{"formula": "LaIr2 on Cd2SeTe(001)", "xc": "ML-r²SCAN", "interfacial energy per unit area (γ_int) [J m⁻²]": -0.14}
{"formula": "VRh on an AlN(000-1) substrate", "xc": "ML-r²SCAN", "interfacial energy per unit area (γ_int) [J m⁻²]": 1.88}
{"formula": "NbN on a Ge(001) substrate", "xc": "ML-r²SCAN", "interfacial energy per unit area (γ_int) [J m⁻²]": 0.82}
{"formula": "NiAl on AlGaN2(0001)", "xc": "ML-r²SCAN", "interfacial energy per unit area (γ_int) [J m⁻²]": 1.55}
{"formula": "ZrGe2 on GaP(110)", "xc": "ML-r²SCAN", "interfacial energy per unit area (γ_int) [J m⁻²]": 0.56}
{"formula": "Ti3SiC2 on SiGe(110)", "xc": "ML-r²SCAN", "interfacial energy per unit area (γ_int) [J m⁻²]": 0.38}
{"formula": "SrSi on an AlN(000-1) substrate", "xc": "ML-r²SCAN", "interfacial energy per unit area (γ_int) [J m⁻²]": 1.62}
{"formula": "HfSi on an InAlP2(110) substrate", "xc": "ML-r²SCAN", "interfacial energy per unit area (γ_int) [J m⁻²]": 0.80}
{"formula": "Hf2Pd on a Ge(001) substrate", "xc": "ML-r²SCAN", "interfacial energy per unit area (γ_int) [J m⁻²]": 0.27}
{"formula": "TiH2 on a SiGe(001) substrate", "xc": "ML-r²SCAN", "interfacial energy per unit area (γ_int) [J m⁻²]": 1.13}
{"formula": "TaSi2 on a GaP(110) substrate", "xc": "ML-r²SCAN", "interfacial energy per unit area (γ_int) [J m⁻²]": 1.52}
{"formula": "CuGa2 on InAlAs2(001)", "xc": "ML-r²SCAN", "interfacial energy per unit area (γ_int) [J m⁻²]": 0.61}
{"formula": "ZrGa2 on a Cd2SeTe(001) substrate", "xc": "ML-r²SCAN", "interfacial energy per unit area (γ_int) [J m⁻²]": 0.39}
{"formula": "Ti2Pd on a ZnSe(001) substrate", "xc": "ML-r²SCAN", "interfacial energy per unit area (γ_int) [J m⁻²]": 0.16}
{"formula": "VB on a BAs(110) substrate", "xc": "ML-r²SCAN", "interfacial energy per unit area (γ_int) [J m⁻²]": 2.41}
{"formula": "PtSn4 on an AlGaN2(0001) substrate", "xc": "ML-r²SCAN", "interfacial energy per unit area (γ_int) [J m⁻²]": 1.36}